Fe3Tc/a-HfO2 interface / ML-r²SCAN (remark: a learned potential made the glass; this method failed a lab check) / eWF: 4.19 eV
amorphous La29In14As7Se50 / ML-r2SCAN with HSE06's shift (remark: a learned potential made the glass; this method failed a lab check) / predicted Tauc band gap: 1.90 eV
Co4Ni3 (Immm), neutral Ni vacancy, Ni-rich / ML-r²SCAN / energy of formation: 1.76 eV
Ni9Co15Cr6Ti10 (Pmmm, no. 47) / ML-r²SCAN / Drude plasma frequency: 2.14 eV
CoMoV2 (P4/mmm, no. 123) / ML-r²SCAN / predicted band gap Eg: 0.00 eV
graphite/1L α-In2Se3 (tetrahedral In down) / ML-r2SCAN+rVV10 / work per unit area to rigidly separate the interface: 0.27 J/m^2
Se-Ge-In glass (18 at.% Ge and 6 at.% In, balance Se) / ML-r2SCAN+rVV10 (remark: a learned potential made the glass) / formation energy: -0.16 eV/atom
AlZnGeN3 (Cc, no. 9) / ML-r²SCAN / enthalpy of formation: -0.75 eV/atom